Learned estimates of DFT results for known or invented materials (not calculations):

## face-centered cubic Pt(111)/tetragonal Si3Ge(112) [diamond structure (110)] stack
ML-r2SCAN+rVV10 with HSE06 band edges results
remark: this method failed a lab check
n-type Schottky barrier height: 0.48 eV

## Pm-3m HfRu(110) on Pbam PbZrO3(001)
ML-r2SCAN+rVV10 with HSE06 band edges results
remark: this method failed a lab check
n-type Schottky barrier height: 0.36 eV

## hexagonal Zr(0001)/zircon-type TbAsO4(110) stack
ML-r2SCAN+rVV10 with HSE06 band edges results
remark: this method failed a lab check; 4f levels left out
n-type Schottky barrier height: 1.04 eV

## Imma BaAg2(011) on I4/mcm BaTe2(100)
ML-r2SCAN+rVV10 with HSE06 band edges results
remark: this method failed a lab check
n-type Schottky barrier height: 0.54 eV

## L12 ScRh3(100)/tetragonal Pr2O2Te(103) stack
ML-r2SCAN+rVV10 with HSE06 band edges results
remark: this method failed a lab check; 4f levels left out
n-type Schottky barrier height: 1.01 eV

## Fm-3m CoSi2(111) on R-3 TiNb3O6(10-11)
ML-r2SCAN+rVV10 with HSE06 band edges results
remark: this method failed a lab check
n-type Schottky barrier height: 0.53 eV

## body-centered cubic Ta(110)/wurtzite-stannite Cu2HgSiS4(010) stack
ML-r2SCAN+rVV10 with HSE06 band edges results
remark: this method failed a lab check
n-type Schottky barrier height: 0.70 eV

## cubic LaSe(100)/monoclinic Lu2SiO5(11-1) stack
ML-r2SCAN+rVV10 with HSE06 band edges results
remark: this method failed a lab check
n-type Schottky barrier height: 1.15 eV

## cubic LiZn(100)/cubic LaP(100) stack
ML-r2SCAN+rVV10 with HSE06 band edges results
remark: this method failed a lab check
n-type Schottky barrier height: -0.46 eV

## tetragonal TaO2(100)/trigonal BaZnO2(0001) stack
ML-r2SCAN+rVV10 with HSE06 band edges results
remark: this method failed a lab check
n-type Schottky barrier height: 0.60 eV

## Fm-3m AcH2(110) on R-3 ZnGeO3(0001)
ML-r2SCAN+rVV10 with HSE06 band edges results
remark: this method failed a lab check
n-type Schottky barrier height: -0.01 eV

## hexagonal WN(10-10)/monoclinic AlGa3N4(010) [wurtzite (11-20)] stack
ML-r2SCAN+rVV10 with HSE06 band edges results
remark: this method failed a lab check
n-type Schottky barrier height: 1.31 eV

## face-centered cubic Pt(111)/trirutile MgSb2O6(001) stack, fit 2
ML-r2SCAN+rVV10 with HSE06 band edges results
remark: this method failed a lab check
n-type Schottky barrier height: 1.23 eV

## P63/mmc Ho(10-10) on Pnma Sr2Sn(100)
ML-r2SCAN+rVV10 with HSE06 band edges results
remark: this method failed a lab check; 4f levels left out
n-type Schottky barrier height: -0.01 eV

## Pnma Ru2Si(001) on P42/nmc ZrO2(100)
ML-r2SCAN+rVV10 with HSE06 band edges results
remark: this method failed a lab check
n-type Schottky barrier height: 1.84 eV

## Fd-3m YPt2(110) on Fm-3m ZrO2(110)
ML-r2SCAN+rVV10 with HSE06 band edges results
remark: this method failed a lab check
n-type Schottky barrier height: 1.24 eV